Estimated by a model fitted to DFT

ML-estimated r²SCAN+rVV10 run on P4/nmm ZrSiS (001)/I-4 ZnIn2Se4 (001) interface (remark: this method failed a lab check: work of separation) finished: ideal work of separation = 0.37 J m⁻²
ML-estimated r²SCAN+rVV10 run on I4/mmm In (001)/Cmcm Sr2Ta2O7 (010) interface (remark: this method failed a lab check: work of separation) finished: ideal work of separation = 0.44 J m⁻²
ML-estimated r²SCAN+rVV10 run on interface between Co (0001) and BiOCl (001) (matlockite structure) (remark: this method failed a lab check: a work of adhesion's change between two substrates) finished: ideal work of separation = 0.47 J m⁻²
ML-estimated r²SCAN+rVV10 run on interface between Zn (0001) and PbF2 (110) (fluorite structure) (remark: this method failed a lab check: a work of adhesion's change between two substrates) finished: ideal work of separation = 0.34 J m⁻²
ML-estimated r²SCAN+rVV10 run on P-31c Ti3O(0001) on R-3c Fe2O3(0001) (remark: this method failed a lab check: work of separation) finished: ideal work of separation = 3.83 J m⁻²
ML-estimated r²SCAN+rVV10 run on Fm-3m LiF (100)/F-43m YNiBi (100) interface finished: ideal work of separation = 0.45 J m⁻²
ML-estimated r²SCAN+rVV10 run on Pbcn FeAl3Si2 (001)/Fm-3m TbAs (100) interface finished: ideal work of separation = 1.93 J m⁻²
ML-estimated r²SCAN+rVV10 run on Fm-3m CoSi2 (111)/P3_121 IrGe4 (10-11) interface finished: ideal work of separation = 2.24 J m⁻²
ML-estimated r²SCAN+rVV10 run on P6_3/mmc CuScO2 (11-20)/Pm-3m PbTiO3 (110) interface finished: ideal work of separation = 1.58 J m⁻²
ML-estimated r²SCAN+rVV10 run on Pnma LaYO3 (001)/R-3m CuInO2 (01-12) interface finished: ideal work of separation = 1.43 J m⁻²
ML-estimated r²SCAN+rVV10 run on I4/mmm Bi2O2Se (101)/F-43m GaP (111)B interface finished: ideal work of separation = 1.2 J m⁻²
ML-estimated r²SCAN+rVV10 run on Pm-3m ZrRu (110)/Pm-3m PrCd (100) interface finished: ideal work of separation = 2.73 J m⁻²
ML-estimated r²SCAN+rVV10 run on C2/c Pd5B2 (201)/Fm-3m Pd (111) interface finished: ideal work of separation = 3.4 J m⁻²
ML-estimated r²SCAN+rVV10 run on Im-3m Li (110)/P2/c ScTaO4 (110) interface (remark: this method failed a lab check: work of separation) finished: ideal work of separation = 1.52 J m⁻²
ML-estimated r²SCAN+rVV10 run on Pnma PbBr2(001) on Pnma SrCaGe(001) finished: ideal work of separation = 1.35 J m⁻²
ML-estimated r²SCAN+rVV10 run on Pnma ZrPtGe(100) on Fm-3m Co(110) finished: ideal work of separation = 4.33 J m⁻²
ML-estimated r²SCAN+rVV10 run on P2_1/c Ba2Bi2O5 (100)/Fm-3m KCl (110) interface finished: ideal work of separation = 0.46 J m⁻²
ML-estimated r²SCAN+rVV10 run on P-3m1 La2O3 (0001)/P-31m SrSb2O6 (11-20) interface finished: ideal work of separation = 1.83 J m⁻²
ML-estimated r²SCAN+rVV10 run on Pnma TiSi (001)/Im-3m Mo (110) interface finished: ideal work of separation = 3.93 J m⁻²
ML-estimated r²SCAN+rVV10 run on P6_3/mmc Co (10-10)/P4/mmm PdHg (110) interface finished: ideal work of separation = 2.59 J m⁻²
ML-estimated r²SCAN+rVV10 run on Pnma NiSi (111)/F-43m TaRuSb (100) interface (remark: this method failed a lab check: work of separation) finished: ideal work of separation = 3.09 J m⁻²
ML-estimated r²SCAN+rVV10 run on P4/mmm K2PdCl4 (100)/C2/c LaNbO4 (22-1) interface finished: ideal work of separation = 0.41 J m⁻²
ML-estimated r²SCAN+rVV10 run on P4/mmm CuAu (001)/Im-3m Ta (110) interface finished: ideal work of separation = 4.06 J m⁻²
ML-estimated r²SCAN+rVV10 run on Pnma IrGe (011)/R-3m KSmS2 (0001) interface (remark: this method failed a lab check: work of separation) finished: ideal work of separation = 0.34 J m⁻²
ML-estimated r²SCAN+rVV10 run on I4/mmm Gd2BiO2 (001)/Fm-3m InTe (100) interface finished: ideal work of separation = 1.83 J m⁻²
ML-estimated r²SCAN+rVV10 run on P6_3/mmc Pt2B (10-10)/Fd-3m Ti2C (111) interface finished: ideal work of separation = 5.62 J m⁻²
ML-estimated r²SCAN+rVV10 run on Pm-3n Nb3Te (111)/P6_222 NbSi2 (0001) interface finished: ideal work of separation = 3.77 J m⁻²
ML-estimated r²SCAN+rVV10 run on Imm2 SrSi6N8 (100)/P4_2/mnm SnO2 (100) interface finished: ideal work of separation = 3.33 J m⁻²
ML-estimated r²SCAN+rVV10 run on I4/mmm La2BiO2(103) on Pnma Mg2SiO4(100) (remark: this method failed a lab check: work of separation) finished: ideal work of separation = 1.17 J m⁻²
ML-estimated r²SCAN+rVV10 run on P6_3/mmc Zn (0001)/Pnma Co2Si (101) interface finished: ideal work of separation = 3.13 J m⁻²
ML-estimated r²SCAN+rVV10 run on Pm-3m TiRu (100)/P6_3/mmc Ti2InN (0001) interface finished: ideal work of separation = 5.18 J m⁻²
ML-estimated r²SCAN+rVV10 run on P-31m CaSb2O6(11-20) on Pnma Ca2Ge(100) finished: ideal work of separation = 2.14 J m⁻²